Machine-learning estimates, not calculations

When the α-Ga(100)/hexagonal Ti(10-11) interface is calculated with ML-r2SCAN+rVV10, the work per unit area to separate the interface into two free surfaces is 3.4 J/m².
We ran ML-r2SCAN+rVV10 on the cubic V3Ge(100)/half-Heusler ZrCoBi(110) interface (remark: this method failed a lab check: work of separation) and found that its work per unit area to separate the interface into two free surfaces is 2.7 J/m².
We ran ML-r2SCAN+rVV10 on the cubic Laves phase HfMo2(111)/cubic Laves phase NdPt2(111) interface and found that its work per unit area to separate the interface into two free surfaces is 5 J/m².
We ran ML-r2SCAN+rVV10 on P63/mmc Be(10-11) on F-43m AlAs(110) (remark: this method failed a lab check: work of separation) and found that its work per unit area to separate the interface into two free surfaces is 1.4 J/m².
We ran ML-r2SCAN+rVV10 on Pm-3m SrMg(100) on P63/mmc PtSn(10-11) and found that its work per unit area to separate the interface into two free surfaces is 2.8 J/m².
We ran ML-r2SCAN+rVV10 on Pm-3m VTc(110) on Pm-3m TlCl(100) (remark: this method failed a lab check: work of separation) and found that its work per unit area to separate the interface into two free surfaces is 0.6 J/m².
When the orthorhombic Y3Ge5(011)/B1 LiF(100) interface is calculated with ML-r2SCAN+rVV10 (remark: this method failed a lab check: work of separation), the work per unit area to separate the interface into two free surfaces is 0.6 J/m².
We ran ML-r2SCAN+rVV10 on the face-centered cubic Rh(100)/cubic TaIr3(111) interface and found that its work per unit area to separate the interface into two free surfaces is 5.3 J/m².
When the orthorhombic YFeO3(001)/mullite-type Bi2Al4O9(010) interface is calculated with ML-r2SCAN+rVV10, the work per unit area to separate the interface into two free surfaces is 0.9 J/m².
When Pnma Pd3B(010) on P63mc ZnO(10-10) is calculated with ML-r2SCAN+rVV10 (remark: this method failed a lab check: work of separation), the work per unit area to separate the interface into two free surfaces is 1.5 J/m².
When the cubic Laves phase ZrW2(100)/orthorhombic SiSe2(010) interface is calculated with ML-r2SCAN+rVV10 (remark: this method failed a lab check: work of separation), the work per unit area to separate the interface into two free surfaces is 2.6 J/m².
When the tetragonal Nb4N5(001)/tetragonal Mo3B2(100) interface is calculated with ML-r2SCAN+rVV10, the work per unit area to separate the interface into two free surfaces is 3.1 J/m².
We ran ML-r2SCAN+rVV10 on the cubic LiCl(100)/cubic pyrochlore Ca2Nb2O7(110) interface and found that its work per unit area to separate the interface into two free surfaces is 0.6 J/m².
We ran ML-r2SCAN+rVV10 on the cubic Sc3InN(110)/cubic Cu3NbS4(110) interface (remark: this method failed a lab check: work of separation) and found that its work per unit area to separate the interface into two free surfaces is 1.9 J/m².
We ran ML-r2SCAN+rVV10 on Pnma TiB(101) on Fm-3m PbS(100) (remark: this method failed a lab check: work of separation) and found that its work per unit area to separate the interface into two free surfaces is 3.2 J/m².
We ran ML-r2SCAN+rVV10 on the P-AuBr(001)/cubic Ag2O(100) interface and found that its work per unit area to separate the interface into two free surfaces is 0.6 J/m².